Learned estimates of DFT results for materials that may not exist (not calculations).

Q: What does ML-DFT-HSE06 give for a Mg-site vacancy in GdMgRuB6 (Pbam, no. 55) (remark: further charges may be stable)?
A: The (-/0) charge transition level above the VBM is 0.08 eV.

Task: estimate the ML-DFT-HSE06 result for K2LiVCu3AsS8 (P-1, no. 2).
Answer: ε∞ 5.08

Q: What does ML-HSE06 + spin-orbit coupling give for an AlGaAs (Al content 68.75%)/InGaP (In content 43.75%) heterostructure, pseudomorphic on In0.27Ga0.73As(001) (remark: this method failed a lab check)?
A: The VBO (first layer relative to the second layer) is 0.04 eV.

Task: estimate the ML-DFT-r2SCAN result for the Co15Sn6Rh4(100) surface (P4bm, no. 100).
Answer: vacuum work function 4.45 eV

Q: What does ML-r2SCAN+rVV10 with HSE06 band edges give for Pbcn Mo2C(101) on I4/mmm Bi2O2Te(101), fit 3 (remark: this method failed a lab check)?
A: The Schottky barrier height for electrons is -0.60 eV.

Task: estimate the ML-r2SCAN+rVV10 result for Ba2CrMnS5 (Cmc21) (remark: without LO-TO splitting).
Answer: highest Γ-point phonon frequency 390 cm⁻¹

Task: estimate the ML-r2SCAN+rVV10 result for amorphous Al–Sc–Zr–O–N (26 at.% Al, 12.6 at.% Sc, 4.8 at.% Zr, 35.1 at.% O and 21.5 at.% N) (remark: a learned potential made the glass).
Answer: Young's modulus E 160 GPa

Q: What does ML-DFT-r2SCAN give for Ba2AuRh3 (Pmm2, no. 25)?
A: The plasma energy is 2.83 eV.

Task: estimate the ML-r2SCAN+rVV10 result for a BaMg2As2 (0001)/ZnAl2O4 (111) stack (remark: this method failed a lab check).
Answer: ideal work of separation (W_sep) 2.62 J/m^2

Q: What does ML-r2SCAN with hybrid band edges give for the amorphous Lu0.5Ca0.5O0.91N0.23/GaN interface (remark: a learned potential made the glass; this method failed a lab check)?
A: The electron injection barrier is 0.83 eV.

Q: What does ML-r2SCANh give for AlGa7N8 (Cm, no. 8)?
A: The ε∞ is 5.06.

Q: What does ML-DFT-r2SCAN give for the (010) surface of Zn2ZrTiN4 (Pmn21)?
A: The VBM depth below vacuum is 5.69 eV.

Task: estimate the ML-r2SCAN+rVV10 result for CsSrNbS4 (P21/m, no. 11).
Answer: E_form -1.68 eV per atom

Q: What does ML-r2SCAN+rVV10 give for C4H4N4Cl2 (P21/c)?
A: The electron band mass is 4.1 m_0.

Task: estimate the ML-DFT-r2SCAN result for Hf3NiIr2LaSi2 (Pccm).
Answer: plasma energy 2.70 eV

Q: What does ML-r2SCAN+U give for Li3Ge4B3N5O5 (Cm)?
A: The E_form is -1.57 eV per atom.